Surrogate-model predictions

| formula | space group | system | theory | result |
|---|---|---|---|---|
| 2H-MoS2 | P63/mmc, hexagonal | Ga_Mo–Cl_i center | ML-HSE06 | binding energy (positive if they attract) (Fermi level at the conduction band's bottom) 0.93 eV |
| 4H-SiC | - | tungsten interstitial migration, +2 charge state | surrogate r²SCAN | migration barrier 2.54 eV |